Within ML-r2SCAN+rVV10 with HSE06 band edges, F-43m GaP(110) on P212121 As2O5(100) is found to have an Ev(GaP) - Ev(As2O5) of 2.93 eV.

Within ML-r²SCAN, the HfSiO4–crystalline Pd3Sb interface (remark: a learned potential made the glass) is found to have an unrelaxed work of adhesion of 0.34 J/m².

RbRhTeO6 [P312] was studied in ML-r²SCAN, where its electron band mass equals 15.7 m₀.

Within ML-r2SCAN+rVV10 with HSE06 band edges, a N dopant on an O site in AgVO3·H2O [Pnma] (remark: further charges may be stable) is found to have an ε(+/0) − Ev of 0.77 eV.

K3AsS4 [Pmmn] was studied in ML-r2SCAN and r2SCAN+rVV10, where its total (electronic + ionic) dielectric constant equals 6.8.

Within an ML model of the study of a defect (r2SCAN, against HSE06's band edges), a Sb dopant on a Sn site in Be2SnSiAs4 [I-4] (remark: further charges may be stable) is found to have an energy of formation of the defect with the Fermi energy at the gap centre, in the growth limit that favours it of 0.77 eV.

Within ML-r²SCAN, the (100) surface plane of Sc3Ag9Zn2 [P4/n] is found to have a surface energy per unit area of 1.24 J/m².

Within ML-HSE06+SOC, an In0.4375Al0.5625As/Hg0.5625Cd0.4375S heterostructure grown on InP(001) (remark: this method failed a lab check) is found to have an Ec(Hg0.5625Cd0.4375S) - Ec(In0.4375Al0.5625As) of -1.08 eV.

Within ML-HSE06+SOC, In0.375Al0.1875Ga0.4375As/AlP0.3125Sb0.6875 on GaAs0.3125P0.6875(001) (remark: this method failed a lab check) is found to have an Ev(In0.375Al0.1875Ga0.4375As) - Ev(AlP0.3125Sb0.6875) of -0.36 eV.

Ni3MnN4 [P-43m] was studied in ML-r²SCAN, where its bulk modulus B0 equals 195 GPa.

ScCa2 [Cmcm] was studied in ML-BEEF-vdW, where its estimated band gap Eg equals 0.00 eV.

Within ML-r2SCAN+rVV10, C20H24N8O6S6 [P-1] is found to have a hole effective mass mp* of 7.2 m₀.

Within ML-r²SCAN, the (112) surface plane of V2MoIr [P4/mmm] is found to have a work function Φ of 4.18 eV.

glassy Si27.5Al15.5O14.8N42.2 was studied in ML-r2SCAN+rVV10 (remark: a learned potential made the glass), where its per-atom formation energy equals -1.61 eV/atom.

Within ML-r²SCAN, AlCrWN5 [P-3] (temperature: 300) is found to have an isotope-pure κph at T = 300 K, averaged over directions (BTE, r2SCAN) of 23.2 W m⁻¹ K⁻¹.

Within ML-r²SCAN, glassy Nb-Zr-N (41 at.% Zr and 9 at.% N, balance Nb) (remark: a learned potential made the glass) is found to have a material density of 7.31 g/cm³.